| Crystal | Symmetry | Functional | Result |
|---|---|---|---|
| Hf2AgSb3 | P-4m2 | ML-r²SCAN | elastic modulus c12 83 GPa |
| Ir3AuCu4 | P4/mmm | ML-r²SCAN | v_t 2.1 km s⁻¹ |
| CuAlSi2P4 | I-4 | ML-r2SCAN+rVV10 | vibrational Helmholtz free energy at 298 K 28 meV/atom |
| RbLiHfBr6 | P-31c | ML-HSE06 | predicted minimum direct band gap 4.7 eV |
| C6H4MnN4Se2 | P21/m | ML-r2SCAN+rVV10 | maximum phonon gap 1262 cm-1 |
| CaPt2In2 | P21/m | ML-r²SCAN | Fermi-surface rms average of v_F 6.2 ×10⁵ m/s |
| ordered Ba0.5Sr0.5In3 | Pmm2 | ML-r²SCAN | solar absorptance of an opaque sample 36 % |
| Y2MnSi | Amm2 | ML-r²SCAN | ω_p,min 1.4 eV |